Estimates, from a fitted model

# ML-estimated forbidden gap [eV]; ML-estimated heat of formation [eV/at.]; ML-estimated total thermal conductivity [W/m·K]
SrCdO2 = 3.00 -2.21 4.08
Tm₃HO₆ = 4.86 -3.33 2.75
NiGeTe₃ = 0.27 -0.19 2.22
Lu₆SeO₁₂ = 4.00 -3.31 3.05
Cs3As1.92Sb0.08Cl9 = 3.00 -1.48 0.445
cubic Ba₂DySb₀.₉₅Ta₀.₀₅O₆ [Fm3̄m, no. 225] = 4.25 -3.06 3.34
SiPb₃Se₂S₄ = 1.59 -0.55 0.57
Cr0.2Ga0.8Se8V4 = 0.14 -0.86 1.91
GaV₆Cs₃Ba₅O₂₃ = 3.21 -2.78 1.35
Zn₃In₂Te₆ = 1.63 -0.50 2.01
InZnAgTe₃ = 1.30 -0.39 1.02
Hg₂CN₂Br₂ = 3.19 0.00 0.75
Ge₀.₉₆₉Fe₀.₀₂₆Mo₀.₀₀₄₇Mn₀.₀₀₀₃O₂ = 4.24 -1.93 14.5
Ca₀.₄Sr₀.₆Br₂ = 6.14 -2.42 0.88
monoclinic SnK₂Se₃ [C2/m, no. 12] = 2.23 -1.02 0.90
Sr₀.₉₄Eu₀.₀₆Ir₄In₂Ge₄ = 0.25 -0.51 2.97
CuBiP₂S₆ = 1.48 -0.33 1.17
Li₀.₀₄Tl₂Ag₀.₉₆SnS₄ = 1.79 -0.40 0.461
Ag₄Fe₂TeO₆ = 1.80 -0.88 0.86
Ge₀.₂Ba₀.₈Sb₂Te₄ = 0.42 -0.52 0.53
SmNaSe₂ = 2.85 -1.91 2.39
Cu₁.₄₃Ag₀.₅₇ZnSnSe₄ = 0.98 -0.46 1.57
Ir₂BaO₅ = 0.31 -1.48 4.62
Ge₀.₄₅Ti₀.₅₅O₂ = 3.32 -2.67 5.0